| Crystal | Symmetry | Case | Method | Remark | Result |
|---|---|---|---|---|---|
| TiAs2Ga4 | Immm | (001) surface | ML-GGA-PBEsol | - | WF 4.47 eV |
| β-TeO$_{3}$(01$\bar{1}$2) covered by tetragonal MgF$_{2}$(110), fit 2 | - | - | ML-r²SCAN+rVV10 with HSE06 band edges | - | E$_{v}$(MgF$_{2}$) - E$_{v}$(TeO$_{3}$) -1.20 eV |
| K3Na3Pb2F14 | Cm | - | ML-r²SCAN | - | ΔH$_{f}$ -2.66 eV per atom |
| hexagonal InGaSbAs | No. 174 | - | ML-r²SCAN+rVV10 | - | estimated electronic band gap 0.00 eV |
| amorphous Hf0.7Lu0.3O1.85 on monolayer WS2 | - | - | ML-r²SCAN with hybrid band edges | a learned potential made the glass; this method failed a lab check | E$_{c}$(Hf$_{0.7}$Lu$_{0.3}$O$_{1.85}$) - E$_{c}$(WS$_{2}$) 2.28 eV |
| GaAs/Al$_{0.5}$In$_{0.5}$As heterostructure, coherently strained to (001)-oriented InP | - | - | ML-HSE06 with spin–orbit coupling | this method failed a lab check | E$_{c}$(In$_{0.5}$Al$_{0.5}$As) - E$_{c}$(GaAs) 0.29 eV |
| a-Hf$_{2}$La$_{2}$O$_{7}$ on a 1L MoTe$_{2}$ substrate | - | - | ML-r²SCAN with hybrid band edges | a learned potential made the glass; this method failed a lab check | E$_{c}$(Hf$_{2}$La$_{2}$O$_{7}$) - E$_{c}$(MoTe$_{2}$) 2.80 eV |
| hexagonal Y$_{2}$Ni$_{12}$Si$_{7}$ | No. 174 | - | ML-r²SCAN | - | modulus of elasticity in shear 68 GPa |
| 1L PbI$_{2}$ supported on Y(10$\bar{1}$0) | - | - | ML-r²SCAN+rVV10 | - | unrelaxed work of separation W$_{sep}$ 3.29 J/m^2 |
| triclinic La$_{27}$Ir$_{17}$Ga($\bar{1}$11) surface | No. 1 | - | ML-GGA-PBEsol | - | surface energy σ 0.83 J/m^2 |
| tetragonal Hf$_{5}$Co$_{4}$In | No. 123 | - | ML-r²SCAN | - | ΔH$_{f}$ -0.34 eV per atom |
| Zn2Pt4Ge3 | Cmce | - | ML-HSE | - | estimated electronic band gap 0.00 eV |
| monoclinic Si$_{2}$P$_{2}$H$_{7}$ | No. 14 | neutral V$_{\mathrm{Si}}$, in the silicon-rich limit | ML-r²SCAN | - | formation enthalpy 0.25 eV |
| monoclinic Mg$_{3}$Al$_{8}$Si$_{3}$P$_{14}$(20$\bar{1}$) surface | No. 6 | from the bulk band edges | ML-HSE | - | valence band maximum below the vacuum level 5.88 eV |
| triclinic B$_{6}$GaNb$_{3}$O$_{18}$ | No. 1 | - | ML-r²SCAN | - | CBM effective mass 5.9 m0 |
| monoclinic LiTlSrO$_{3}$(100) surface | No. 11 | from the bulk band edges | ML-HSE | - | valence band maximum below the vacuum level 5.85 eV |